ML-HSE06 hybrid DFT gives Cu2HfS3 (space group P31c) an estimated VBM–CBM gap of 1.53 eV.
ML-r²SCAN+rVV10 gives Cs2PbNb6Cl18 (space group R-3) a hole effective mass mh* of 6.6 m_0.